Machine-learning estimates, not calculations

Within estimated HSE06, a rhenium-on-hafnium substitution complexed with a vanadium interstitial in HfO2 [Pca21, #29] is found to have a complex binding energy for Re_Hf^3+ + vanadium_i^3+ -> (Re_Hf-vanadium_i)^6+ (energy released on pairing) of -1.13 eV. Within ML-HSE06, the 1NN complex of a single Pt atom replacing Si with Cr at an interstitial site in 3C-SiC [F-43m] is found to have a neutral-state association energy of 3.19 eV.